Formula, Space group, System, Method, E_f [eV]
CeZnZr3N6, #11, "neutral nitrogen monovacancy, N-rich growth conditions", ML-r2SCAN, 0.64
Ni3Sn2, #63, "neutral nickel monovacancy, Ni-rich growth conditions", ML-r2SCAN, 0.58